- C11H11NO3W2 in P-1: ML-r2SCAN+rVV10 shifted to the HSE06 gap photon energy at which the direct absorption coefficient reaches 10 μm⁻¹ 3.20 eV
- Bi2NiGeS6 in R3: ML-r2SCAN shifted to the HSE06 gap photon energy at which the direct absorption coefficient reaches 10 μm⁻¹ 2.01 eV
- CsBiSe2 in P21/c: ML-r2SCAN+rVV10 shifted to the HSE06 gap photon energy at which the direct absorption coefficient reaches 10 μm⁻¹ 2.50 eV
- Ba2RuF8 in C2/m: ML-r2SCAN shifted to the HSE06 gap photon energy at which the direct absorption coefficient reaches 10 μm⁻¹ 6.34 eV
- Ag10Ge3Te11 in P-1: ML-r2SCAN shifted to the HSE06 gap photon energy at which the direct absorption coefficient reaches 10 μm⁻¹ 1.60 eV
- CaCr2Se4 in P2/m: ML-r2SCAN shifted to the HSE06 gap photon energy at which the direct absorption coefficient reaches 10 μm⁻¹ 2.13 eV
- Ag3YSe3 in R3c: ML-r2SCAN+rVV10 shifted to the HSE06 gap photon energy at which the direct absorption coefficient reaches 10 μm⁻¹ 2.73 eV
- CdIn2I2Br2 in P2/c: ML-r2SCAN+rVV10 shifted to the HSE06 gap photon energy at which the direct absorption coefficient reaches 10 μm⁻¹ 3.29 eV
- YTa7O19 in P-6c2: ML-r2SCAN shifted to the HSE06 gap photon energy at which the direct absorption coefficient reaches 10 μm⁻¹ 5.24 eV
- Bi2AlCrO6 in Pmma: ML-r2SCAN+U shifted to the HSE06 gap photon energy at which the direct absorption coefficient reaches 10 μm⁻¹ 4.32 eV
- Cs2Te in Pnma: ML-r2SCAN+rVV10 shifted to the HSE06 gap photon energy at which the direct absorption coefficient reaches 10 μm⁻¹ 3.38 eV
- Tl6Ge2Sb3Br18Cl in Fdd2: ML-r2SCAN+rVV10 shifted to the HSE06 gap photon energy at which the direct absorption coefficient reaches 10 μm⁻¹ 3.09 eV
- TbMg2HS4 in R-3: ML-r2SCAN shifted to the HSE06 gap photon energy at which the direct absorption coefficient reaches 10 μm⁻¹ 4.37 eV
- Ge2RuSe4 in C2/c: ML-r2SCAN+rVV10 shifted to the HSE06 gap photon energy at which the direct absorption coefficient reaches 10 μm⁻¹ 1.63 eV
- K2YUTe4 in P2/m: ML-r2SCAN+rVV10 shifted to the HSE06 gap photon energy at which the direct absorption coefficient reaches 10 μm⁻¹ 1.79 eV
- AgZr7O16 in P1: ML-r2SCAN shifted to the HSE06 gap photon energy at which the direct absorption coefficient reaches 10 μm⁻¹ 2.19 eV
- BaGdCo4O7 in Cmc2_1: ML-r2SCAN+U shifted to the HSE06 gap photon energy at which the direct absorption coefficient reaches 10 μm⁻¹ 2.70 eV
- C14H18BrF2PO3 in P2_1: ML-r2SCAN+rVV10 shifted to the HSE06 gap photon energy at which the direct absorption coefficient reaches 10 μm⁻¹ 5.18 eV
- SO3 in P6_3: ML-r2SCAN shifted to the HSE06 gap photon energy at which the direct absorption coefficient reaches 10 μm⁻¹ 8.44 eV
- CsK3Y4Ge6O20 in P3: ML-r2SCAN shifted to the HSE06 gap photon energy at which the direct absorption coefficient reaches 10 μm⁻¹ 6.58 eV
- K3NpPu3S8 in P312: ML-r2SCAN+rVV10 shifted to the HSE06 gap photon energy at which the direct absorption coefficient reaches 10 μm⁻¹ 2.07 eV
- HfIrF6 in R-3: ML-r2SCAN shifted to the HSE06 gap photon energy at which the direct absorption coefficient reaches 10 μm⁻¹ 4.49 eV
- ordered Cs0.5K2.5As in P3m1: ML-r2SCAN+rVV10 shifted to the HSE06 gap photon energy at which the direct absorption coefficient reaches 10 μm⁻¹ 1.79 eV
- LiAmCl4 in Fdd2: ML-r2SCAN+rVV10 shifted to the HSE06 gap photon energy at which the direct absorption coefficient reaches 10 μm⁻¹ 3.36 eV